| compound | space group | system | functional | result |
|---|---|---|---|---|
| NaTm2Ti3CrO11 | P-1 | at 300 K | ML-r²SCAN | k_L (no isotope scattering) 3.7 W/(m·K) |
| NaAs4O6At | P6/mmm | - | ML-r²SCAN | isotopically pure average lattice thermal conductivity at 300 K (r2SCAN, BTE) 4.4 W/(m·K) |
| Mg2SiO4 | Pnma | temperature: 300 | ML-r²SCAN | isotopically pure average lattice thermal conductivity at 300 K (r2SCAN, BTE) 11.3 W/(m·K) |
| CaRh2(SO3)4 | P2/m | at 300 K | ML-r²SCAN | k_L (no isotope scattering) 4.0 W/(m·K) |